# Neural-network predictions for materials that may not exist

ML-DFT (r2SCAN) run on LaTiPd14 (P4/mmm) finished: R at λ = 450 nm = 56 %
ML-r²SCAN+rVV10 run on SrMg3Ga12Pd4 (Cmcm) finished: R at λ = 450 nm = 66 %
ML-DFT (r2SCAN) run on Y5Sc12Al5GePd (Immm) finished: R at λ = 450 nm = 47 %
ML-DFT (r2SCAN) run on Rh8Ge2B (C2/m) finished: R at λ = 450 nm = 61 %
ML-r²SCAN+rVV10 run on La2As (P-3m1) finished: R at λ = 450 nm = 34 %
ML-DFT (r2SCAN) run on HfRh2 (Cmcm) finished: R at λ = 450 nm = 51 %
ML-DFT (r2SCAN) run on Nb2Co2MoIrPt12 (Pmmm) finished: R at λ = 450 nm = 64 %
ML-DFT (r2SCAN) run on Zr6Sr2N (C2/m) finished: R at λ = 450 nm = 50 %
ML-DFT (r2SCAN) run on LaMgO2Ga (I-4m2) finished: R at λ = 450 nm = 33 %
ML-DFT (r2SCAN) run on Mg3Ni2Ga7 (Cmmm) finished: R at λ = 450 nm = 66 %
ML-r²SCAN+rVV10 run on HfSnTe4 (Pmn21) finished: R at λ = 450 nm = 36 %
ML-DFT (r2SCAN) run on Mn5Co5Ge6As4 (Pmm2) finished: R at λ = 450 nm = 46 %
ML-r²SCAN+rVV10 run on MgLa5P6 (C2/m) finished: R at λ = 450 nm = 29 %
ML-DFT (r2SCAN) run on HfMn4Sn (F-43m) finished: R at λ = 450 nm = 54 %
ML-DFT (r2SCAN) run on Rh2ZrAl (Fm-3m) finished: R at λ = 450 nm = 40 %
ML-r²SCAN+rVV10 run on VBi2Te5As4 (Pmma) finished: R at λ = 450 nm = 59 %
ML-DFT (r2SCAN) run on Y2Tc3Ir (P63/mmc) finished: R at λ = 450 nm = 59 %
ML-DFT (r2SCAN) run on Sc2Ir2Zn (C2/c) finished: R at λ = 450 nm = 49 %
ML-DFT (r2SCAN) run on Sc2Al2Ga (P4/mbm) finished: R at λ = 450 nm = 52 %
ML-DFT (r2SCAN) run on LaMg3ScSn4Rh4 (I-43m) finished: R at λ = 450 nm = 46 %
ML-DFT (r2SCAN) run on SrMg2Pd (Cmcm) finished: R at λ = 450 nm = 55 %
ML-DFT (r2SCAN) run on Ni3Ga2Sn2 (R-3m) finished: R at λ = 450 nm = 50 %
ML-DFT (r2SCAN) run on LaS2Ir2 (I4/mmm) finished: R at λ = 450 nm = 40 %
ML-DFT (r2SCAN) run on La3Y2Ir2 (C2/m) finished: R at λ = 450 nm = 45 %